Estimates, from a fitted model

For each compound: ML-estimated Hill shear modulus [GPa]; ML-estimated elastic modulus E [GPa]; ML-estimated atomic volume [Å³ per atom]
CuNdGe2 | 45 120 19.16
CuNd2Si2Ge4 | 51 130 19.34
Ti3Si0.3Ge0.7C2 | 130 320 12.18
Er4Pr2S3O6 | 65 160 16.90
SmCd20Ag2 | 24 66 21.6
Mn2NB2 | 140 340 8.26
YTi4N3 | 120 300 12.57
Cu5Yb2Ni2O10 | 52 140 10.96
Os3Cu9Nd2O24 | 41 110 12.51
Tl2Mg | 9 23 25.3
NiNb3C2 (P6_3/mmc) | 110 290 12.47
NbAu1.95In0.05 | 59 170 16.93
TiC0.16N0.84 | 190 470 9.74
Ru3Co7 | 110 290 11.92
VNa3S3 | 15 38 21.8
Ho3Se2Li3O12 | 57 150 11.82